These notes report only estimates from a machine-learned model of what the named methods would give, not calculations or measurements. Some random noise has been added.

Density functional theory with ML-predicted HSE06 puts the defect-pair binding energy for bixbyite Sc2O3 containing Sr substituting for Sc and one Nb atom in an interstitial position as nearest neighbours (remark: all defects neutral) at 4.9 eV.
The predicted pairing energy (isolated neutral defects minus neutral pair, positive if bound) for a complex of one Si atom in place of a host S atom and Nb on the Zn sublattice at nearest-neighbour separation in zinc-blende ZnS, using ML-predicted HSE06, is 3.9 eV.
Based on ML-predicted HSE06, the neutral binding energy (referenced to the two isolated neutral defects, positive if pairing is favoured) for substitutional Zn on the W site as a nearest neighbour of Si at a site normally held by S in bulk 2H-WS2 is estimated at 1.4 eV.
For one Ca atom in place of a host Ti atom with an extra Al atom between lattice sites as its nearest neighbour in anatase TiO2, the ML-predicted HSE06 pair binding energy (neutral charge states, negative if unbound) is 4.7 eV.
